Machine-learned estimates follow: all values approximate what the named method would give, and none is a calculation or measurement. Some random noise has been added.

The ML-estimated HSE functional places the complex binding energy (neutral pair from neutral constituents, positive if bound) for As on Si's site next to interstitial B in zinc-blende SiGe (F-43m, an ordered alloy) at about 0.5 eV.
For a system consisting of chromium on germanium (001) with the molybdenum interstitial at the interface (remark: an idealized interface), the ML-estimated r²SCAN segregation energy (energy change on moving the dopant from inside the semiconductor to its most stable interface site) is about -4.3 eV.
Based on ML-estimated r²SCAN, the interface segregation energy for a substitutional aluminum atom sitting between the ytterbium film and the silicon (110) surface (remark: an idealized interface) is estimated at -0.8 eV.
Note on a complex of platinum at an interstitial site and a carbon-on-oxygen substitution in anatase (titanium dioxide): E_bind (neutral pair from neutral constituents, positive means attraction) with ML-estimated HSE is 3.57 eV.
